Properties predicted by machine learning:

With ML-DFT (r2SCAN), we obtain for Y$_{2}$Rh$_{2}$In (space group P4$_{2}$/mnm, No. 136) a resistivity at 300 K of 71 μΩ cm.